ML-DD-RSH-CAM predicts that Mg on the Ga site (Mg_Ga) in GaBiTeO6 (space group P312) (remark: further charges may be stable) has a (+1/0) thermodynamic transition level above the valence band edge of 0.2 eV. ML-hybrid DFT (HSE06) predicts that Zr on the Sc site (Zr_Sc) in InScCu2O4 (space group P-3m1) (remark: further charges may be stable) has a (+1/0) thermodynamic transition level above the valence band edge of 2.1 eV. ML-r2SCAN with HSE06 band edges predicts that Ca on Ag's site in CaAgScSe3 (space group P21/m) (remark: further charges may be stable) has a (+1/0) thermodynamic transition level above the valence band edge of 1.3 eV. ML-DD-RSH-CAM gives the C self-interstitial (C_i) in Si2C (space group Pna2_1) (remark: further charges may be stable) a (+1/0) thermodynamic transition level above the valence band edge of 0.6 eV. ML-r2SCAN with HSE06 band edges gives La on Na's site in Na2MgSi (space group P-43m) (remark: further charges may be stable) a (+1/0) thermodynamic transition level above the valence band edge of 0.5 eV. ML-hybrid DFT (HSE06) predicts that H at an interstitial site (H_i) in ScZn2N3 (space group Cmc2_1) (remark: further charges may be stable) has a (+1/0) thermodynamic transition level above the valence band edge of 2.1 eV. ML-r2SCAN with HSE06 band edges gives Cr on S's site in CdSc2S4 (space group Fd-3m) (remark: further charges may be stable) a (+1/0) thermodynamic transition level above the valence band edge of 1.4 eV. ML-r2SCAN+rVV10 with HSE06 band edges gives a Se vacancy (V_Se) in MgGe2Se5 (space group Pnma) (remark: further charges may be stable) a (+1/0) thermodynamic transition level above the valence band edge of 0.4 eV. ML-DD-RSH-CAM gives Ti on the Al site (Ti_Al) in GaInAlLaO6 (space group Pnma) (remark: further charges may be stable) a (+1/0) thermodynamic transition level above the valence band edge of 4.6 eV. ML-r2SCAN+rVV10 with HSE06 band edges gives an Y vacancy (V_Y) in Bi2Y6Li2Ba6S19 (space group Pnma) (remark: further charges may be stable) a (+1/0) thermodynamic transition level above the valence band edge of 0.7 eV. ML-hybrid DFT (HSE06) predicts that F on the Se site (F_Se) in GaSiSe3 (space group P-31m) (remark: further charges may be stable) has a (+1/0) thermodynamic transition level above the valence band edge of 1.5 eV. ML-hybrid DFT (HSE06) gives P on N's site in CsReSiN4 (space group P-3m1) (remark: further charges may be stable) a (+1/0) thermodynamic transition level above the valence band edge of 0.7 eV.